These calculated values have been blurred a little, so none is exact.

Within the approximate HSE06 approximation, the VBO (In0.25Ga0.75N relative to GaN) for the interface of In0.25Ga0.75N grown on (0001) GaN takes the value 0.31 eV.
The approximate r²SCAN value of the VBO (GaP relative to Si) for the heterojunction formed by GaP on (001)-oriented Si is -0.6 eV.
What does approximate HSE06 give for the VBO (AlN relative to GaN) of the interface of AlN on GaN(0001)? -0.57 eV.
Next is the heterojunction formed by GaAs on (001)-oriented Ge, where approximate HSE06 puts the VBO (GaAs relative to Ge) at -0.8 eV.
For the interface of Al0.5Ga0.5As grown on (001) GaAs, the approximate r²SCAN VBO (Al0.5Ga0.5As relative to GaAs) is -0.22 eV.
Turning to the interface of InAs grown on (001) GaSb, the approximate r²SCAN VBO (InAs relative to GaSb) amounts to about -0.40 eV.
System: the junction formed by a layer of Ge on (001)-oriented Si; functional: approximate r²SCAN; VBO (Ge relative to Si): 0.75 eV.
In approximate r²SCAN, the VBO (In0.5Al0.5As relative to In0.5Ga0.5As) associated with the interface of In0.5Al0.5As grown on (001) In0.5Ga0.5As is about -0.26 eV.
The VBO (In0.25Ga0.75As relative to GaAs) for the interface of In0.25Ga0.75As grown on (001) GaAs, according to approximate HSE06, is 0.2 eV.
Result for the heterojunction formed by GaAs on (110)-oriented Ge, approximate HSE06 level, VBO (GaAs relative to Ge): -0.4 eV.
The approximate HSE06 value of the VBO (Si0.75Ge0.25 relative to Si) for the heterojunction formed by Si0.75Ge0.25 on (110)-oriented Si (remark: the alloy is an ordered stand-in) is about 0.14 eV.
